Estimates for ideal, clean interfaces

ML-r2SCAN+rVV10 run on Hf(10-10) [P63/mmc] grown on TiB(101) [Pnma] finished: ideal work of separation (W_sep) = 5.1 J/m²
ML-r2SCAN+rVV10 run on AlSb(100) [F-43m] grown on LiAlSi(110) [F-43m] finished: ideal work of separation (W_sep) = 1 J/m²
ML-r2SCAN+rVV10 run on Ti2GaC(0001) [P63/mmc] grown on DyH2(110) [Fm-3m] finished: ideal work of separation (W_sep) = 2.3 J/m²
ML-r2SCAN+rVV10 run on Au(001) on top of RuO2(101) (remark: this method has passed no lab check, and failed one on pairs that react) finished: separation work = 1.2 J/m²
ML-r2SCAN+rVV10 run on Ti(10-11) [P63/mmc] grown on Ag3PSe4(010) [Pmn21] (remark: this method failed a lab check: work of separation) finished: ideal work of separation (W_sep) = 3.2 J/m²
ML-r2SCAN+rVV10 run on YPd3(100) [Pm-3m] grown on SrCaGe(001) [Pnma] (remark: this method failed a lab check: work of separation) finished: ideal work of separation (W_sep) = 2.3 J/m²
ML-r2SCAN+rVV10 run on TiRe(100) [Pm-3m] grown on YGe(001) [Cmcm] finished: ideal work of separation (W_sep) = 3.5 J/m²
ML-r2SCAN+rVV10 run on Fd-3m C(110) on P-3m1 CaO2H2(0001) finished: ideal work of separation (W_sep) = 0.5 J/m²
ML-r2SCAN+rVV10 run on YN(100) [Fm-3m] grown on CaGeN2(001) [I-42d] finished: ideal work of separation (W_sep) = 1 J/m²
ML-r2SCAN+rVV10 run on NaHF2(01-12) [R-3m] grown on BaPbO3(121) [Imma] finished: ideal work of separation (W_sep) = 0.7 J/m²
ML-r2SCAN+rVV10 run on Ce(001) on Si3N4(0001) (α-silicon nitride structure) (remark: this method failed its lab check) finished: separation work = 3 J/m²
ML-r2SCAN+rVV10 run on Zr5Al3C(0001) [P63/mcm] grown on LaCu2(10-11) [P6/mmm] finished: ideal work of separation (W_sep) = 2.9 J/m²